Formula  Symmetry  Case  Method  Remark  Result
Ir  Fm-3m, no. 225  Ag as a dilute alloying solute  ML-r²SCAN  -  solution energy E_sol (elemental solute reference) 1.61 eV
PtSn4 on AlGaAs2(001)  -  -  ML-r2SCAN with HSE06 band edges  this method failed a lab check  Schottky barrier to the conduction band 0.97 eV
ordered CdGe0.5Si0.5P2  I-4, no. 82  -  ML-r2SCAN and r2SCAN+rVV10  -  ion-clamped dielectric constant 10.1
KNaPtWO5  Cm, no. 8  -  ML-r²SCAN  -  low-frequency dielectric constant 8.7
a-(Ti0.53Si0.47)O2  -  -  ML-HSE06  a learned potential made the glass  estimated bandgap with tail states 4.36 eV
(001) BiMnS2Br surface  C2/m, no. 12  -  ML-r2SCAN+D4  -  surface energy 0.34 J/m^2
Tl3In3Si4O16  P-3c1, no. 165  -  ML-HSE06  -  estimated bandgap 2.31 eV
MgV2Ga2C3  I-42d, no. 122  -  ML-r²SCAN  -  electrical resistivity at 300 K 47 μΩ cm
AlGaAs2(112) (P-4m2) [zincblende (110)] contacted by AuSn(10-10) (P6_3/mmc)  -  -  ML-r2SCAN+rVV10 with HSE06 band edges  this method failed a lab check  Schottky barrier to the conduction band 1.10 eV
CsPbCl3(100) (Pm-3m)/Ba2MgWO6(100) (Fm-3m) heterostructure  -  -  ML-r2SCAN+rVV10 with HSE06 band edges  -  valence band lineup (film measured from the substrate) 2.85 eV
Zn2InSi7Ge2Au4  Cm, no. 8  -  ML-HSE06  -  estimated bandgap 0.00 eV
Rb2Hf2O5  P63/mmc  (10-12) surface  ML-r²SCAN  -  ionization potential 3.86 eV
Ni2AuIr  P4/mmm, no. 123  -  ML-r²SCAN  -  shear modulus μ 82 GPa
LiNbRhPd  F-43m, no. 216  -  ML-r2SCAN+rVV10  -  ΔE_f -0.37 eV/atom
(102) Hf2ReIr surface  P4/mmm, no. 123  -  ML-r²SCAN  -  energy of adsorption of H2O (r²SCAN meta-GGA) -1.07 eV
As2S3  P2_1/c, no. 14  H_{i}, at the chemical potential limit most favorable to the defect  ML-r2SCAN+rVV10 with HSE06 band edges  further charges may be stable  formation energy with the Fermi level at midgap 1.37 eV
BSeI  Pca21  (010) surface  ML-r2SCAN+rVV10  -  ionization potential 5.72 eV
Pd  Fm-3m, no. 225  Sc as a dilute alloying solute  ML-r²SCAN  -  solution energy E_sol (elemental solute reference) -3.69 eV
(201) Mo3O2 surface  P4/mbm, no. 127  -  an ML model of the study of adsorption in HSE06 (starting from r2SCAN's structures)  -  ΔE_H* (HSE06) -0.99 eV
Sc4Ag7Sn2Se5S  I4/mmm, no. 139  -  ML-r2SCAN+rVV10  -  estimated bandgap 0.00 eV
Ti0.8Si0.2O2 deposited on InAlAs2  -  -  ML-r2SCAN with hybrid band edges  a learned potential made the glass; this method failed a lab check  conduction band lineup (insulator measured from the semiconductor) 0.66 eV
(102) CdZnSiS4 surface  I-4, no. 82  from the bulk band edges  ML-r2SCAN+rVV10  -  ionization potential 7.01 eV
Si0.6Hf0.4O1.71N0.19 deposited on single-layer MoTe2  -  -  ML-r2SCAN with hybrid band edges  a learned potential made the glass; this method failed a lab check  conduction band lineup (insulator measured from the semiconductor) 1.88 eV
HfRh3 on SiGe(001)  -  -  ML-r2SCAN with HSE06 band edges  this method failed a lab check  Schottky barrier to the conduction band 0.72 eV
Lu0.8Zr0.2O1.6 deposited on 3C-SiC  -  -  ML-r2SCAN with hybrid band edges  a learned potential made the glass; this method failed a lab check  conduction band lineup (insulator measured from the semiconductor) 2.79 eV
Sr2Nb2O7(010) (Cmc2_1) on an Al2O3(01-12) (R-3c) substrate  -  -  ML-r2SCAN+rVV10  this method failed a lab check  work of separation per unit area 1.15 J/m^2
Ni(111) on top of zinc blende-type BN(110)  -  -  ML-r2SCAN+rVV10  this method failed a lab check  interface separation energy 2.08 J/m^2
Mo3PtGaN  P213  (100) surface  ML-r²SCAN  -  surface energy 2.39 J/m^2
SnTe  Pnma  (100) surface  ML-r²SCAN  -  ionization potential 4.40 eV
Sr7NbRh40Sn8  I4/mmm, no. 139  -  ML-r²SCAN  -  incompressibility 132 GPa
amorphous Hf88Lu12 oxynitride with 17% N  -  -  ML-r²SCAN  a learned potential made the glass  static k value 20.8
La24Mg6Ni5Sn5  Cmm2, no. 35  -  ML-r²SCAN  -  estimated bandgap 0.00 eV